Estimates from a network trained on simulations for real and hypothetical materials.

According to ML-hybrid DFT (HSE06), Ca2SnGe2 in P4/mbm, No. 127 has a predicted Eg of 0.0 eV. At the ML-hybrid DFT (HSE06) level, SrCaYBiO6 in P-4n2, No. 118 shows a predicted Eg of 3.9 eV. According to ML-hybrid DFT (HSE06), CdMn7In16O32 in P-43m, No. 215 has a predicted Eg of 1.9 eV. At the ML-hybrid DFT (HSE06) level, ThGeC in P21/m, No. 11 shows a predicted Eg of 0.0 eV. At the ML-hybrid DFT (HSE06) level, LiCoV4O8 in R3m, No. 160 shows a predicted Eg of 2.0 eV. At the ML-HSE06 with spin-orbit coupling level, K2Ga(CO3)(PO4) in P21/m, No. 11 shows a predicted Eg of 6.2 eV. At the ML-hybrid DFT (HSE06) level, Ce2LaH6 in I4/mmm, No. 139 shows a predicted Eg of 0.0 eV. According to ML-DD-RSH-CAM, ZnV2O6 in C2/m has a predicted Eg of 4.7 eV. At the ML-hybrid DFT (HSE06) level, Na6ScTi3In3Te15 in P21/m, No. 11 shows a predicted Eg of 0.9 eV. According to ML-hybrid DFT (HSE06), Fr2NaScCl6 in Fm-3m, No. 225 has a predicted Eg of 5.5 eV. According to ML-DD-r²SCANH with spin-orbit coupling, AcTaO4 in Pnma, No. 62 has a predicted Eg of 5.7 eV. At the ML-hybrid DFT (HSE06) level, Sc10Te19 in P42/n, No. 86 shows a predicted Eg of 0.0 eV. At the ML-hybrid DFT (HSE06) level, C14H13BrF4N2O in P-1, No. 2 shows a predicted Eg of 4.3 eV. According to ML-hybrid DFT (HSE06), dysprosium orthotantalate (DyTaO4) in I41/a, No. 88 (remark: 4f levels left out) has a predicted Eg of 6.2 eV. At the ML-hybrid DFT (HSE06) level, K3Ba3As2P in P-62m, No. 189 shows a predicted Eg of 1.4 eV. According to ML-HSE06 with spin-orbit coupling, RhGaS2 in P3m1, No. 156 has a predicted Eg of 0.5 eV.